Estimates from a network trained on simulations for possibly hypothetical materials

[ML-r²SCAN] orthorhombic AgAsS in Pnma: electron effective mass = 0.33 electron masses
[ML-r2SCAN+rVV10] triclinic RbTlS4 in P1: electron effective mass = 0.91 electron masses